Predictions of a model fitted to DFT for possibly hypothetical materials:

When amorphous LaSiScOx (La:Si:Sc = 58:38:4) is calculated with ML-DFT-r2SCAN (remark: a learned potential made the glass), the energy of formation per atom is -3.46 eV per atom.
We ran ML-r2SCAN+D3 on amorphous Ge–Sb–Te–S (7 at.% Ge, 13 at.% Sb, 13 at.% Te and 67 at.% S) (remark: a learned potential made the glass) and found that its energy of formation per atom is -0.06 eV per atom.